Values estimated by a neural network for real and hypothetical materials (not simulated directly).

## NbTi4 (No. 166), (0001) facet
ML-r²SCAN results
work function: 3.65 eV

## CNSn2V6 (No. 62)
ML-r²SCAN results
plasma frequency: 1.78 eV